Machine-learning estimates, not calculations

estimated HSE06 predicts that C on N's site next to Sn on Si's site in sinoite (Si2N2O) (remark: shallow levels aren't counted) has a ε(+1/0) above the valence band maximum of 0.39 eV.
surrogate HSE06 gives a nearest-neighbor pair of antimony substituting for silicon and silver replacing a silicon atom in α-quartz SiO2 (remark: shallow levels aren't counted) a transition level above valence band (-1/-2) of 3.47 eV.